A fitted model's guesses (not simulated directly)

[ML-DFT (r2SCAN)] AgSbTeO₂H₆ (P2₁/c): static dielectric constant ε_0 = 9.6
[ML-DFT (r2SCAN)] CuZn2AlTe4 (I-4): static dielectric constant ε_0 = 10.4
[ML-DFT (r2SCAN)] Pb₂(C₂O₄)F₂ (C2/m): static dielectric constant ε_0 = 26.7
[ML-r²SCAN+U+rVV10 and HSE06] Rb₃Fe₂Br₉ (rubidium iron bromide) (P6₃/mmc): static dielectric constant ε_0 = 7.7